Estimates from a network trained on simulations for materials that may not exist

Fe$_{14}$O$_{15}$(1 0 $\bar{1}$) surface (P$\bar{1}$, triclinic) (from the bulk band edges) was studied in ML-HSE06, where its ionization potential equals 4.5 eV.
Within ML-r2SCAN, the (010) surface of LaGaOS2 (P-1) (from the bulk band edges) is found to have an ionization potential of 6.4 eV.
A (010) slab of PtPb2Cl6 (No. 14) (from the bulk band edges) was studied in ML-HSE06, where its ionization potential equals 7.6 eV.
Ac$_2$NiO$_4$(1 0 0) surface (P4$_2$/ncm, tetragonal) (from the bulk band edges) was studied in ML-HSE06, where its ionization potential equals 5.4 eV.
Within ML-HSE06, C$_2$H$_{10}$Ga$_2$Ge$_4$N$_2$O$_{12}$(1 $\bar{2}$ 0) surface (P$\bar{1}$, triclinic) (from the bulk band edges) is found to have an ionization potential of 8.6 eV.
Within ML-HSE06, Sr$_2$CrF$_7$(1 1 0) surface (P2$_1$/c, monoclinic) (from the bulk band edges) is found to have an ionization potential of 8.1 eV.
Within ML-HSE06, NaGdTiO$_4$(1 0 1) surface (P4/nmm, tetragonal) (from the bulk band edges) is found to have an ionization potential of 6.0 eV.
Within ML-HSE06, Ra$_3$Bi$_2$(AsO$_4$)$_4$(1 1 0) surface (C2/c, monoclinic) (from the bulk band edges) is found to have an ionization potential of 7.2 eV.
The (01-12) surface of AgRhO2 (R-3m) (from the bulk band edges) was studied in ML-HSE06, where its ionization potential equals 5.7 eV.
KHg$_2$AlSe$_4$(0 0 1) surface (I222, orthorhombic) (from the bulk band edges) was studied in ML-r2SCAN+rVV10, where its ionization potential equals 5.6 eV.
The (001) surface of DyBi2O4Br (P4/mmm) (from the bulk band edges) was studied in ML-r2SCAN (remark: 4f levels left out), where its ionization potential equals 7.0 eV.
Mg$_3$N$_2$(10$\bar{1}$1) surface (R$\bar{3}$, rhombohedral) (from the bulk band edges) was studied in ML-r2SCAN, where its ionization potential equals 4.2 eV.
InNpO$_4$(1 1 0) surface (Fmm2, orthorhombic) (from the bulk band edges) was studied in ML-r2SCAN+U, where its ionization potential equals 6.0 eV.
Within ML-HSE06, NaMo$_6$Cl$_{13}$(1 0 0) surface (P$\bar{1}$, triclinic) (from the bulk band edges) is found to have an ionization potential of 7.2 eV.
Bi$_2$NiO$_4$(1 0 0) surface (I4cm, tetragonal) (from the bulk band edges) was studied in ML-r2SCAN, where its ionization potential equals 5.0 eV.
Within ML-r2SCAN, CsRb$_2$TiAsO$_6$(2 3 $\bar{1}$) surface (P1, triclinic) (from the bulk band edges) is found to have an ionization potential of 5.2 eV.
Sr$_2$Zr$_3$Te$_3$C$_2$S$_{10}$(0 1 1) surface (P$\bar{1}$, triclinic) (from the bulk band edges) was studied in ML-HSE06, where its ionization potential equals 6.0 eV.
Within ML-HSE06, BiIn$_2$BSe$_6$(1 0 $\bar{1}$) surface (P2$_1$/m, monoclinic) (from the bulk band edges) is found to have an ionization potential of 5.9 eV.
Within ML-r2SCAN+U, the (20-1) surface of NiCd4S8 (C2/m) (from the bulk band edges) is found to have an ionization potential of 5.4 eV.
NaAlBr$_4$(1 0 0) surface (P2$_1$/c, monoclinic) (from the bulk band edges) was studied in ML-HSE06, where its ionization potential equals 8.0 eV.
Ni$_3$Sr$_4$O$_7$(0 1 1) surface (Immm, orthorhombic) (from the bulk band edges) was studied in ML-r2SCAN, where its ionization potential equals 3.2 eV.
UV$_2$O$_4$(1 3 0) surface (C222$_1$, orthorhombic) (from the bulk band edges) was studied in ML-r2SCAN+U, where its ionization potential equals 3.1 eV.
The (0 1 0) surface of HfO(CO$_3$) (P$\bar{1}$, triclinic) (from the bulk band edges) was studied in ML-r2SCAN+rVV10, where its ionization potential equals 8.1 eV.
Within ML-r2SCAN, Co$_2$HfSnO$_6$(1 0 0) surface (Pba2, orthorhombic) (from the bulk band edges) is found to have an ionization potential of 5.6 eV.
The (10-10) surface of AlPO4 (P6222) (from the bulk band edges) was studied in ML-r2SCAN, where its ionization potential equals 8.8 eV.
Within ML-r2SCAN+U, ordered Na$_{0.4}$Li$_{1.6}$O(3 0 1) surface (I4/mmm, tetragonal) (from the bulk band edges) is found to have an ionization potential of 3.9 eV.
Within ML-HSE06, Sr$_2$YCoO$_5$(1 0 0) surface (Pbcm, orthorhombic) (from the bulk band edges) is found to have an ionization potential of 5.4 eV.
CsCrTe(0 0 1) surface (P4/nmm, tetragonal) (from the bulk band edges) was studied in ML-HSE06, where its ionization potential equals 2.0 eV.
Within ML-HSE06, LaCoO$_3$(1 0 0) surface (Pnma, orthorhombic) (from the bulk band edges) is found to have an ionization potential of 6.9 eV.
Within ML-r2SCAN, the (21-31) surface of Na2ZrTeO6 (R3) (from the bulk band edges) is found to have an ionization potential of 6.4 eV.
Dy$_2$ZnS$_4$(1 0 0) surface (Pnma, orthorhombic) (from the bulk band edges) was studied in ML-r2SCAN+rVV10 (remark: 4f levels left out), where its ionization potential equals 6.8 eV.
Within ML-HSE06, Be$_2$GaBiS$_5$(0 1 0) surface (Pnma, orthorhombic) (from the bulk band edges) is found to have an ionization potential of 6.6 eV.